Machine-learning estimates, not calculations

ML-HSE06 gives a vacant In site beside substitutional Cu on the In sublattice in bixbyite In2O3 (remark: shallow levels aren't counted) a location of ε(-1/-2) above the valence band edge of 2.16 eV.